Rough figures, taken from calculations and perturbed at random.

The (-3/-4) defect level above the top of the valence band for the carbon-vacancy pair (C_Si–V_Si) in α-quartz SiO2 (P3_221) (remark: C_Si–v_Si(-3) may not be converged; C_Si–v_Si(-4) may not be converged; C_Si–v_Si can rearrange into a lower defect), according to approximate r2SCAN, is 5.3 eV.
Using approximate r2SCAN, we find that the (0/-1) defect level above the top of the valence band for Si on Zr's site next to Ti on Zr's site in monoclinic ZrO2 (P21/c) is 3.62 eV.
Property: work of adhesion Wad for rigid separation; system: HfSiO4 with a crystalline Mo3Pb metal gate, with 7 O/nm² at the interface (remark: a learned potential made the glass); approximate r2SCAN value: about 0.7 J m-2.
This section concerns antimony in copper at 600 K, whose grain-boundary segregation free energy ΔG_seg in approximate r2SCAN is about -0.7 eV.
The ΔEm for 3D migration obtained with approximate HSE06 for interstitial lanthanum diffusion in ZnO (charge state +3) (remark: In r2SCAN a form with the displaced host atom further from the guest, or the host further rearranged, lies up to 0.5 eV below the lowest compact form) is about 1.5 eV.
Method: approximate r2SCAN+rVV10 with HSE06 band edges; property: VBM of K2MgH4 relative to Nd2O2S; structure: K2MgH4(001)/Nd2O2S(01-11) (remark: 4f levels left out); value: 0.74 eV.
Next is Al on C's site next to B on C's site in C (Fd-3m), where approximate HSE06 puts the pair binding energy (neutral pair from neutral constituents, positive if bound) at 2.26 eV.
What does approximate HSE06 + spin-orbit coupling give for the CBM of AlAs0.625Sb0.375 relative to AlAs0.875Sb0.125 of the AlAsSb (Sb content 12.5%)/AlAsSb (Sb content 37.5%) heterojunction, pseudomorphic on AlAs0.625Sb0.375(001)? 0.03 eV.
The approximate r2SCAN value of the metastable (+3/+2) defect level above the top of the valence band for the sulfur-copper pair (S_O–Cu_i) in baddeleyite-type HfO2 (remark: a level of S_O–Cu_i may be missing) is 0.7 eV.
Next is the fluorine-hydrogen pair (F_O–H_i) in ordered Hf0.5Zr0.5O2 (Pc, an ordered alloy), where approximate HSE06 puts the (+2/0) defect level below the bottom of the conduction band at about 1.94 eV.
Density functional theory with approximate r2SCAN puts the pair binding energy (Ga_Zr^{-1} + N_O^{+5} → (Ga_Zr-N_O)^{+4}, positive if bound) for the gallium-nitrogen pair (Ga_Zr–N_O) in m-ZrO2 at about 2.3 eV.
The approximate r2SCAN number for the diffusion barrier in the (2 0 -1) plane (upper limit) of interstitial sodium diffusion in β-Ga2O3 (C2/m, charge state +1) is 1.41 eV.
Property: pair binding energy (neutral pair from neutral constituents, positive if bound); system: the tellurium-zinc pair (Te_Sb–Zn_Ga) in GaSb; approximate HSE06 value: 1.22 eV.
The approximate r2SCAN functional places the ΔEm for 3D migration for interstitial nitrogen diffusion in ZnO (charge state +1, unpaired electrons: 2) at about 2.88 eV.
